Surrogate-model predictions

ML-r2SCAN+rVV10 run on film of rhombohedral Bi2GeTe4 (0001) on cubic Xe (111) finished: work of separation = 0.2 J/m²